Hf2Pd on BAs(110); ML-r2SCAN with HSE06 band edges (remark: this method failed a lab check); E$_c$ − E$_F$ at the interface 1.3 eV
ZrOs/AlGaN$_2$(0001); ML-r2SCAN with HSE06 band edges (remark: this method failed a lab check); E$_c$ − E$_F$ at the interface 1.1 eV